Calculated results with some random noise added

With approximate HSE06, we obtain for tantalum in place of one hafnium atom in ferroelectric orthorhombic HfO2 (remark: some electrons of Ta_Hf(-3) may be the host's own; some electrons of Ta_Hf(-4) may be the host's own) a (-3/-4) level measured from the valence band maximum of 5.96 eV.